Estimated by a model fitted to DFT

When Hf on Al's site next to In on Al's site in α-Al2O3 [R-3c] is calculated with estimated HSE06, the binding energy E_b for Fermi level at the valence band maximum (energy released on pairing) is -0.12 eV.
We ran ML-estimated HSE06 on Ni in an interstitial position adjacent to Mg-site Y in magnesium oxide (MgO) and found that its binding energy E_b for Y_Mg^{1+} + Ni_i^{0} → (Y_Mg–Ni_i)^{1+} (energy released on pairing) is 0.19 eV.
We ran ML-predicted r²SCAN on diffusion of the Ni_Si-V_Si complex in SiC [P63mc] (4H, -2 charge state) and found that its migration barrier is 3.41 eV.
When N-site Se adjacent to Ga-site C in gallium nitride (GaN) is calculated with surrogate HSE06, the binding energy E_b for C_Ga^{1+} + Se_N^{1+} + e⁻ → (C_Ga–Se_N)^{1+} (energy released on pairing) is 1.16 eV.
When Na in an interstitial position adjacent to Hf-site In in monoclinic HfO2 is calculated with ML-HSE06 (remark: shallow levels aren't counted), the transition level ε(0/1+) measured from the VBM is 0.33 eV.
We ran surrogate r²SCAN on diffusion of the O_Co-V_Co complex in cobalt silicide (CoSi2) [Fm-3m] (fluorite-type) and found that its migration barrier is 3.63 eV.
When Co in an interstitial position adjacent to Hf-site Si in ordered Hf0.5Zr0.5O2 [Pc] (ordered alloy phase) is calculated with estimated HSE06, the binding energy E_b for Si_Hf^{0} + Co_i^{3+} → (Si_Hf–Co_i)^{3+} (energy released on pairing) is 1.41 eV.
When Zr-site W adjacent to O-site F in baddeleyite (ZrO2) is calculated with surrogate HSE06, the binding energy E_b for neutral defects (energy released on pairing) is 0.59 eV.
When interstitial O (O_i) diffusion in aluminum arsenide (AlAs) (-2 charge state) is calculated with surrogate HSE06, the migration barrier is 2.1 eV.
When Si-site P adjacent to Si-site Mn in HfSiO4 [I41/amd] is calculated with ML-HSE06, the binding energy E_b for Mn_Si^{1-} + P_Si^{1+} → (Mn_Si–P_Si)^{0} (energy released on pairing) is 0.42 eV.
We ran ML-estimated HSE06 on interstitial Hf (Hf_i) diffusion in aluminum nitride (AlN) (+2 charge state) and found that its migration barrier is 2.01 eV.
We ran ML-estimated HSE06 on Ge-site La adjacent to Ge-site As in tetragonal GeO2 and found that its binding energy E_b for As_Ge^{1+} + La_Ge^{1+} → (As_Ge–La_Ge)^{2+} (energy released on pairing) is 0.18 eV.
We ran surrogate HSE06 on C on Ti's site next to F on O's site in rutile TiO2 [P42/mnm] and found that its binding energy E_b for C_Ti^{2-} + F_O^{0} → (C_Ti–F_O)^{2-} (energy released on pairing) is 0.4 eV.
We ran ML-HSE06 on N-site Se adjacent to Si-site P in β-Si3N4 and found that its binding energy E_b for Fermi level at the conduction band minimum (energy released on pairing) is 1.24 eV.
When Fe in an interstitial position adjacent to N at a substitutional site in Ge is calculated with estimated HSE06, the binding energy E_b for N_Ge^{1-} + Fe_i^{1+} → (N_Ge–Fe_i)^{0} (energy released on pairing) is 1.4 eV.
When Sn-site Sc adjacent to Sn-site Al in rutile SnO2 [P42/mnm] is calculated with estimated HSE06, the binding energy E_b for Al_Sn^{0} + Sc_Sn^{0} → (Al_Sn–Sc_Sn)^{0} (energy released on pairing) is 0.79 eV.
When interstitial Pd (Pd_i) diffusion in beryllium oxide (BeO) [P63mc] (wurtzite, +2 charge state) is calculated with estimated r²SCAN, the migration barrier is 1.39 eV.
We ran ML-r²SCAN on diffusion of the As_O-V_O complex in tin oxide (SnO) [P4/nmm] (tetragonal, -1 charge state) and found that its migration barrier is 2.06 eV.
We ran estimated HSE06 on Nb migration by the vacancy mechanism in CdTe [F-43m] (zinc-blende, on Cd's site, paired with a vacancy of Cd, charge -2) and found that its migration barrier is 1.63 eV.
We ran ML-estimated HSE06 on In-site Nb adjacent to In-site B in indium phosphide (InP) (remark: shallow levels aren't counted) and found that its transition level ε(0/1+) measured from the VBM is 1 eV.
When Ca-site Y adjacent to Ca-site Be in fluorite CaF2 is calculated with estimated HSE06 (remark: shallow levels aren't counted), the transition level ε(1-/1+) measured from the VBM is 8.2 eV.
We ran surrogate HSE06 on Mn in an interstitial position adjacent to La-site Mg in A-type La2O3 (remark: shallow levels aren't counted) and found that its transition level ε(4+/5+) measured from the VBM is 0.26 eV.
We ran ML-estimated HSE06 on F on O's site next to P on O's site in InGaZnO4 [P2/m] (an ordered alloy) and found that its binding energy E_b for F_O^{1+} + P_O^{3+} → (F_O–P_O)^{4+} (energy released on pairing) is -0.82 eV.
When B-site Zn adjacent to B-site Cu in h-BN [P63/mmc] is calculated with estimated HSE06, the binding energy E_b for Cu_B^{1-} + Zn_B^{1-} → (Cu_B–Zn_B)^{2-} (energy released on pairing) is -0.31 eV.
When Cl in an interstitial position adjacent to Au at a substitutional site in Si is calculated with surrogate HSE06, the binding energy E_b for Au_Si^{1-} + Cl_i^{1+} → (Au_Si–Cl_i)^{0} (energy released on pairing) is 1.25 eV.
We ran ML-r²SCAN on diffusion of the Re_C-V_C complex in titanium carbide (TiC) [Fm-3m] (rock-salt) and found that its migration barrier is 4.65 eV.
We ran ML-estimated HSE06 on a Ga interstitial adjacent to Ga-site Sc in β-Ga2O3 (remark: shallow levels aren't counted) and found that its transition level ε(1+/3+) measured from the VBM is 3.64 eV.
We ran ML-predicted HSE06 on Si on C's site next to interstitial C in C [Fd-3m] and found that its binding energy E_b for Si_C^{0} + C_i^{1+} → (Si_C–C_i)^{1+} (energy released on pairing) is 1.29 eV.
We ran ML-estimated HSE06 on N in an interstitial position adjacent to Zr-site Ca in ZrSiO4 [I41/amd] (remark: shallow levels aren't counted) and found that its transition level ε(0/1+) measured from the VBM is 1.43 eV.
When O-site N adjacent to Cu-site C in copper oxide (Cu2O) [Pn-3m] is calculated with ML-predicted HSE06, the binding energy E_b for Fermi level at the conduction band minimum (energy released on pairing) is 0.62 eV.
We ran surrogate HSE06 on Ga migration by the vacancy mechanism in In2O3 [Ia-3] (bixbyite, on In's site, paired with a vacancy of In, charge -3) and found that its migration barrier is 2.13 eV.
When interstitial Ta (Ta_i) diffusion in yttrium aluminum oxide (Y3Al5O12) [Ia-3d] (garnet, +5 charge state) is calculated with surrogate HSE06, the migration barrier is 1.87 eV.